Note: every value here is a machine-learned estimate of the named method's result; none was calculated or measured. Some random noise has been added.

As for a Cd dopant on a Ge site paired with a Cu interstitial in zinc-blende GeSi (F4̄3m, ordered alloy structure), the E_bind (neutral pair from neutral constituents, energy released on pairing) with ML-predicted DFT-HSE06 comes out at 1.5 eV.
The ML-predicted r2SCAN+rVV10 number for the impurity-modified work of separation of the Bi (0001)/Al-terminated 211 MAX-structured Nb2AlC (0001) interface after the addition of Cl at an areal density of 2.4 nm^-2 (remark: this method has passed no lab check, and failed one on pairs that react) is about 0.7 J m-2.
Applied to an extra Zr atom between lattice sites at the interface that Si (100) forms with Zr5Te4 (remark: an idealized interface), ML-predicted DFT-r2SCAN gives the interface segregation energy as -2.16 eV.
Evaluating the interface segregation energy (lowest-energy interface site minus semiconductor bulk site) for Si on a host lattice site where Eu meets Ge (100) (remark: an idealized interface) with ML-predicted DFT-r2SCAN gives -0.3 eV.
System: the Cr (110)/GeO2 (110) (rutile type) junction incorporating O at a coverage of 0.50 ML (remark: not checked against measurements); functional: ML-predicted DFT-r2SCAN; relaxed separation work: about 0.90 J m-2.
Our ML-predicted r2SCAN+rVV10 estimate of the work of separation (relaxed separated slabs minus the joined interface, per unit area, with the impurity on its preferred side) for CuAu (101) bonded to tugarinovite-structured MoO2 (-101) with Al at 0.56 monolayer coverage in between (remark: this method has passed no lab check, and failed one on pairs that react) is 2.3 J m-2.
Turning to NiAl (110) on C40-structured VSi2 (11-21) with B at 4.8 atoms per nm² between them (remark: this method has passed no lab check, and failed one on pairs that react), the ML-predicted r2SCAN+rVV10 relaxed work of separation (cost per unit area of detaching the film, with the impurity on the more favourable face) amounts to about 2.65 J m-2.
For Ag (111)/rock salt-structured TiN (110) with 4.6e14 atoms/cm² of F between film and substrate (remark: not checked against measurements), the ML-predicted DFT-r2SCAN interfacial work of separation (both surfaces relaxed, impurity retained by the one that binds it more strongly) is 0.4 J m-2.
For the relaxed interfacial work of separation for fluorite-structured ThO2 (111) covered first with S at a coverage of 0.78 ML and then with Rh (111) (remark: this method failed a lab check: a work of adhesion's change between two substrates), the ML-predicted r2SCAN+rVV10 value is 0.42 J m-2.
[ML-predicted DFT-HSE06] The association energy (neutral defects, energy cost of separating the pair) for Ba on B's site next to interstitial B in h-BN (P63/mmc) is 9.68 eV.
Estimated binding energy (positive if they attract) (between neutral defects) for a nearest-neighbor Ge(Si)–Zrᵢ pair in 4H-SiC (ML-predicted DFT-HSE06): 0.7 eV.
